Estimated by a model fitted to DFT

| Formula | Method | Remark | Ideal work of separation [J m⁻²] |
|---|---|---|---|
| orthorhombic Pb₂OClF(111) on tetragonal Ba₂CaWO₆(110) | ML-r2SCAN+rVV10 | - | 0.83 |
| tetragonal Ta₂Ni(211) on cubic HoHg(110) | ML-r2SCAN+rVV10 | - | 3.15 |
| tetragonal IrO₂(100) on trigonal BaMg₂As₂(0001) | ML-r2SCAN+rVV10 | this method failed a lab check: work of separation | 1.83 |
| Pd(111) on Ta2B(101) (CuAl2 structure) | ML-r2SCAN+rVV10 | this method has passed no lab check, and failed one on pairs that react | 4.91 |
| cubic Pd(111) on cubic ZnSe(111)A | ML-r2SCAN+rVV10 | this method failed a lab check: work of separation | 1.4 |
| orthorhombic SrNbO₃(010) on tetragonal MnPd(001) | ML-r2SCAN+rVV10 | - | 3.08 |
| orthorhombic Si₂N₂O(100) on orthorhombic PdF₄(100) | ML-r2SCAN+rVV10 | - | 3.31 |
| Fm-3m Al(111) on C2/m NbAs2(20-1) | ML-r2SCAN+rVV10 | - | 1.8 |
| Fm-3m Cu(111) on P63/mmc Na3P(0001) | ML-r2SCAN+rVV10 | this method failed a lab check: work of separation | 1.02 |
| cubic Al(100) on orthorhombic Ba₂PdF₆(100) | ML-r2SCAN+rVV10 | this method failed a lab check: work of separation | 1.09 |
| I4/mmm WSi2(110) on Pnma ZrPtGe(001) | ML-r2SCAN+rVV10 | - | 3.65 |
| cubic YNi₂(110) on tetragonal Sr₄As₂O(001) | ML-r2SCAN+rVV10 | this method failed a lab check: work of separation | 1.56 |
| Cmcm SrSn(111) on F-43m HoNiSb(110) | ML-r2SCAN+rVV10 | this method failed a lab check: work of separation | 1.34 |
| hexagonal NbN(101̄1) on tetragonal CuAu(001) | ML-r2SCAN+rVV10 | - | 3.28 |
| cubic SrCl₂(111) on trigonal SnS₂(0001) | ML-r2SCAN+rVV10 | - | 0.17 |
| tetragonal CuMnAs(100) on rhombohedral CrBr₃(0001) | ML-r2SCAN+rVV10 | this method failed a lab check: work of separation | 0.48 |
| tetragonal Pd₄S(100) on tetragonal Ba₂TiSi₂O₈(100) | ML-r2SCAN+rVV10 | this method failed a lab check: work of separation | 0.94 |
| trigonal Nd₂O₃(0001) on hexagonal BN(0001) | ML-r2SCAN+rVV10 | - | 0.25 |
| Pm-3m Ni3Si(110) on C2/c BiVO4(010) | ML-r2SCAN+rVV10 | this method failed a lab check: work of separation | 1.79 |
| tetragonal TiH₂(101) on cubic Ta(110) | ML-r2SCAN+rVV10 | - | 3.92 |
| orthorhombic La₄O₄Se₃(100) on orthorhombic LaAsTe(001) | ML-r2SCAN+rVV10 | - | 0.72 |
| orthorhombic Cu₂SnTe₃(010) on tetragonal Ti₅Se₄(100) | ML-r2SCAN+rVV10 | - | 0.92 |
| I4/mmm TaNi2(110) on Cmc21 Ag5SbS4(010) | ML-r2SCAN+rVV10 | this method failed a lab check: work of separation | 2.48 |
| cubic HoTl(100) on tetragonal HfO₂(001) | ML-r2SCAN+rVV10 | this method failed a lab check: work of separation | 2.62 |